Estimates, from a fitted model

For each compound: ML-estimated longitudinal sound velocity [km/s]; ML-estimated volume modulus [GPa]; ML-estimated formation enthalpy [eV/atom]; ML-estimated volume per atom [Å³]
InGaSe3 is 3.24 36.4 -0.73 26.5
Ba0.42Ni4Sb2.1Sn9.9 is 4.13 85 -0.26 22.1
Sr10Si16.15Ge0.85 is 5.2 51 -0.45 24.6